Output of a DFT surrogate for known or invented materials (not calculations)

We ran ML-r²SCAN+rVV10 on Cu3Au(111) on a CoSi(110) (FeSi structure) substrate (remark: this method failed a lab check) and found that its interface separation energy is 2.8 J m-2.